compound; functional; remark; result
amorphous Ga–Ge–S (12 at.% Ga, 42 at.% Ge and 46 at.% S); ML-HSE06; a learned potential made the glass; estimated E_g excluding tail states 1.96 eV
amorphous Al0.32Mg0.28Si0.25Sc0.15Ox; ML-r2SCAN; a learned potential made the glass; estimated energy gap including band tails 4.24 eV
amorphous As–Sb–Se (14 at.% As, 25 at.% Sb and 61 at.% Se); ML-HSE06; a learned potential made the glass; estimated E_g excluding tail states 1.84 eV
amorphous TiAlSiOx (Ti:Al:Si = 77:15:8); ML-r2SCAN; a learned potential made the glass; estimated energy gap including band tails 2.81 eV
amorphous SiMgTaOx (Si:Mg:Ta = 81:13:6); ML-HSE06; a learned potential made the glass; estimated energy gap including band tails 5.34 eV
amorphous Ga–Ge–Si (10 at.% Ga, 37 at.% Ge and 53 at.% Si); ML-HSE06; a learned potential made the glass; estimated E_g excluding tail states 1.91 eV
amorphous Ge–Sb–Te (23 at.% Ge, 16 at.% Sb and 61 at.% Te); ML-r²SCAN+D3; a learned potential made the glass; estimated E_g excluding tail states 0.93 eV
amorphous Ti-Si-O-N (cation ratio Ti:Si = 58:42, N/(N+O) = 0.35); ML-HSE06; a learned potential made the glass; estimated energy gap including band tails 2.87 eV
amorphous Si15Ge21Te43Se21; ML-r²SCAN+D3; a learned potential made the glass; estimated E_g excluding tail states 1.22 eV
amorphous Mg41Al25Ta21Si13 oxide; ML-r2SCAN; a learned potential made the glass; estimated energy gap including band tails 4.06 eV
amorphous Si-Al-O-N (cation ratio Si:Al = 72:28, N/(N+O) = 0.1); ML-HSE06; a learned potential made the glass; estimated energy gap including band tails 5.17 eV
amorphous Y0.44Si0.27Al0.18Ti0.11Ox; ML-HSE06; a learned potential made the glass; estimated energy gap including band tails 4.80 eV
amorphous Nb-Si-Y-O-N (cation ratio Nb:Si:Y = 43:38:19, N/(N+O) = 0.4); ML-HSE06; a learned potential made the glass; estimated energy gap including band tails 3.11 eV
amorphous Sb13Ge5Ga10Se72; ML-r²SCAN+D3; a learned potential made the glass; estimated E_g excluding tail states 1.30 eV
amorphous Si-Ta-Sr-Ti-O-N (cation ratio Si:Ta:Sr:Ti = 73:11:10:6, N/(N+O) = 0.23); ML-HSE06; a learned potential made the glass; estimated energy gap including band tails 3.55 eV
amorphous Sb93Sr7 oxide; ML-HSE06; a learned potential made the glass; estimated energy gap including band tails 3.45 eV
amorphous Ge–Si–As–Te (8 at.% Ge, 10 at.% Si, 11 at.% As and 71 at.% Te); ML-HSE06; a learned potential made the glass; estimated E_g excluding tail states 1.38 eV
amorphous Ga–Si–Se (28 at.% Ga, 20 at.% Si and 52 at.% Se); ML-HSE06; a learned potential made the glass; estimated E_g excluding tail states 2.42 eV
amorphous Si-Ta-La-O-N (cation ratio Si:Ta:La = 62:32:6, N/(N+O) = 0.35); ML-HSE06; a learned potential made the glass; estimated energy gap including band tails 3.43 eV
amorphous Si-Mg-Ti-O-N (cation ratio Si:Mg:Ti = 78:11:11, N/(N+O) = 0.33); ML-r2SCAN; a learned potential made the glass; estimated energy gap including band tails 2.07 eV
amorphous Sc0.66Si0.34Ox; ML-HSE06; a learned potential made the glass; estimated energy gap including band tails 5.45 eV
amorphous Si–Te–Se (28 at.% Si, 65 at.% Te and 7 at.% Se); ML-HSE06; a learned potential made the glass; estimated E_g excluding tail states 1.76 eV
amorphous Ga88Al12 oxide; ML-HSE06; a learned potential made the glass; estimated energy gap including band tails 4.18 eV
amorphous Ge–Si–As–Te (33 at.% Ge, 21 at.% Si, 12 at.% As and 34 at.% Te); ML-r²SCAN+D3; a learned potential made the glass; estimated E_g excluding tail states 1.13 eV